These calculated values have been blurred a little, so none is exact

compound & system & method & remark & result \\
\hline
4H-SiC & Mg on the Si sublattice in the first coordination shell of a single Mg atom replacing Si & approximate HSE06 & Mg_Si–Mg_Si can rearrange into a lower defect & binding energy associated with Mg_Si(-2) + Mg_Si(-1) → Mg_Si–Mg_Si(-3) -0.06 eV \\
monoclinic HfO2 & complex of sulfur on the oxygen site and titanium replacing a hafnium atom & approximate HSE06 & - & position of the -1/-2 level above the VBM 5.85 eV \\